A fitted model's guesses (not simulated directly):

* C$_{12}$H$_{12}$CdBr$_{2}$N$_{2}$ in C2/c: ML-r²SCAN+rVV10 effective mass (holes) 4.5 m_0